ML estimates for real and hypothetical materials

Compound, Symmetry, Case, Functional, Remark, Result
Pt2HgSc3Mg3(10-11) surface, R-3, -, ML-LDA, -, work function 3.67 eV
CuPt2Al, P4/mmm, -, ML-r²SCAN, -, energy of formation -0.73 eV per atom
MoN(10-10) (P6_3mc)/Bi2Se3(0001) (R-3m) interface, -, -, ML-r2SCAN+rVV10 with HSE06 band edges, this method failed a lab check, electron barrier -0.84 eV
MnCs2As2Se6, P2_1/c, -, ML-r2SCAN+rVV10 and PBEsol+U, -, static permittivity 10.0
ordered Mg0.5Hg0.5FeGeO3, C2/m, -, ML-r2SCAN+rVV10, -, mean lattice thermal conductivity with one isotope of each element at 300 K by the Boltzmann equation in r2SCAN 7.1 W/(m K)
BeCdGe2As4, I-4, -, ML-r2SCAN+rVV10, -, predicted band gap 0.67 eV
ScLaB4, P6/mmm, -, ML-r²SCAN, -, bulk modulus 164 GPa
Ti6Na2O13, C2/m, "V_Ti center, growth conditions most conducive to defect formation", ML-r2SCAN with HSE06 band edges, further charges may be stable, formation energy with Fermi level in mid gap 3.71 eV
ordered BeSiAs1.5P0.5, Ima2, "(Be_Si + Si_Be) defect complex, charge: 0", ML-r²SCAN, -, energy to exchange two nearby atoms 0.78 eV
BiTi6N, R-3m, -, ML-r²SCAN, -, resistivity at 300 K 101 μΩ cm
Mn in Pt at 650 K, -, -, ML-r²SCAN, -, free energy of segregation to grain boundaries 0.09 eV
amorphous Sn65Sb26Al9 oxide, -, -, ML-r2SCAN+rVV10, a learned potential made the glass, formation energy -1.79 eV/atom